Learned estimates of DFT results (not simulated directly):

When a neutral N vacancy (Vac(N)) in HfV3N4 [#221] (N-rich conditions) is calculated with ML-r2SCAN, the ΔM_tot is 0.04 Bohr magnetons.
When a neutral Co vacancy (V(Co)) in SrCo3Ga2 [#191] (Co-rich conditions) is calculated with ML-r2SCAN, the ΔM_tot is -0.07 Bohr magnetons.
When a neutral Fe vacancy (V(Fe)) in Y2Cr2Fe6Ge5 [#44] (Fe-rich conditions) is calculated with ML-r2SCAN, the ΔM_tot is 1.87 Bohr magnetons.
We ran ML-r2SCAN on a neutral Sb vacancy (V(Sb)) in BaSrBiSbO6 [#216] (Sb-rich conditions) and found that its ΔM_tot is 0.98 Bohr magnetons.
We ran ML-r²SCAN+rVV10 on a neutral Ni vacancy in La2NiBi [Pnma] (Ni-rich) and found that its ΔM_tot is 0.01 Bohr magnetons.
When a neutral V vacancy in ScV6Ge6 [Amm2] (V-rich) is calculated with ML-r2SCAN, the ΔM_tot is 0.03 Bohr magnetons.
We ran ML-r2SCAN on a neutral Ti vacancy (V(Ti)) in Ti9S2 [#141] (Ti-rich conditions) and found that its ΔM_tot is 0.49 Bohr magnetons.
We ran ML-r2SCAN on a neutral Al vacancy (V(Al)) in LuRuAl4 [#15] (Al-rich conditions) and found that its ΔM_tot is 0.00 Bohr magnetons.
We ran ML-r2SCAN on a neutral N vacancy (V(N)) in ordered In0.5Al0.5N [#160] (N-rich conditions) and found that its ΔM_tot is 0.06 Bohr magnetons.
When a neutral Co vacancy (Vac(Co)) in YVCo2Sb2 [#31] (Co-rich conditions) is calculated with ML-r2SCAN, the ΔM_tot is 0.89 Bohr magnetons.
We ran ML-r²SCAN+U on a neutral O vacancy (Vac(O)) in TaVO5 [#85] (O-rich conditions) and found that its ΔM_tot is 2.00 Bohr magnetons.
When a neutral Mn vacancy (V(Mn)) in MnLa3 [#221] (Mn-rich conditions) is calculated with ML-r2SCAN, the ΔM_tot is 3.42 Bohr magnetons.
We ran ML-r²SCAN+rVV10 on a neutral Cu vacancy in CuS2 [P63/mmc] (Cu-rich) and found that its ΔM_tot is 0.00 Bohr magnetons.
We ran ML-r2SCAN on a neutral O vacancy (V(O)) in Sc6TlBiO12 [#148] (O-rich conditions) and found that its ΔM_tot is 0.00 Bohr magnetons.
When a neutral Pd vacancy (V(Pd)) in Pd2MgGa [#225] (Pd-rich conditions) is calculated with ML-r2SCAN, the ΔM_tot is 0.00 Bohr magnetons.
We ran ML-r2SCAN on a neutral Co vacancy (V(Co)) in TiCoSi [#62] (Co-rich conditions) and found that its ΔM_tot is -1.00 Bohr magnetons.
We ran ML-r2SCAN on a neutral Ge vacancy (V(Ge)) in Zr4GaGeB2 [#187] (Ge-rich conditions) and found that its ΔM_tot is -0.01 Bohr magnetons.
When a neutral Pb vacancy (V(Pb)) in Pb2ZrMnO6 [#107] (Pb-rich conditions) is calculated with ML-r2SCAN, the ΔM_tot is 0.01 Bohr magnetons.
When a neutral Fe vacancy in Ce2Fe3Si [P63/mmc] (Fe-rich) is calculated with ML-r2SCAN, the ΔM_tot is 1.27 Bohr magnetons.
When a neutral Fe vacancy (V(Fe)) in Ta4NbFe4 [#87] (Fe-rich conditions) is calculated with ML-r2SCAN, the ΔM_tot is -0.26 Bohr magnetons.
We ran ML-r²SCAN+U on a neutral B vacancy (V(B)) in Fe11BP2O23 [#156] (B-rich conditions) and found that its ΔM_tot is 0.64 Bohr magnetons.
We ran ML-r2SCAN on a neutral Zn vacancy in HfRh5Zn2 [I4/mmm] (Zn-rich) and found that its ΔM_tot is 0.01 Bohr magnetons.
When a neutral P vacancy (V(P)) in Y2PS2 [#12] (P-rich conditions) is calculated with ML-r²SCAN+rVV10, the ΔM_tot is 0.96 Bohr magnetons.
When a neutral H vacancy (V(H)) in LaO(OH) (lanthanum oxyhydroxide) [#11] (H-rich conditions) is calculated with ML-r2SCAN, the ΔM_tot is 0.88 Bohr magnetons.
We ran ML-r2SCAN on a neutral Ga vacancy (V(Ga)) in Mo2GaC [#194] (Ga-rich conditions) and found that its ΔM_tot is -0.01 Bohr magnetons.
When a neutral Ga vacancy (V(Ga)) in Ti2GaC [#194] (Ga-rich conditions) is calculated with ML-r2SCAN, the ΔM_tot is 0.00 Bohr magnetons.
When a neutral Pt vacancy (V(Pt)) in ZrCoPt [#62] (Pt-rich conditions) is calculated with ML-r2SCAN, the ΔM_tot is 0.11 Bohr magnetons.
We ran ML-r2SCAN on a neutral Ca vacancy (V(Ca)) in CaHf4(PO4)6 [#148] (Ca-rich conditions) and found that its ΔM_tot is 2.12 Bohr magnetons.
When a neutral Co vacancy (V(Co)) in Co2(PO4)(P2O7) [#15] (Co-rich conditions) is calculated with ML-r²SCAN+U, the ΔM_tot is 0.54 Bohr magnetons.
We ran ML-r2SCAN on a neutral Si vacancy (V(Si)) in ordered Sn0.875Si0.125O2 [#71] (Si-rich conditions) and found that its ΔM_tot is 0.36 Bohr magnetons.
We ran ML-r2SCAN on a neutral Ag vacancy in Ti2RuAgC [P4/mmm] (Ag-rich) and found that its ΔM_tot is 0.00 Bohr magnetons.
When a neutral Ti vacancy (V(Ti)) in BaTiF6 (barium hexafluorotitanate) [#12] (Ti-rich conditions) is calculated with ML-r²SCAN+U, the ΔM_tot is 0.49 Bohr magnetons.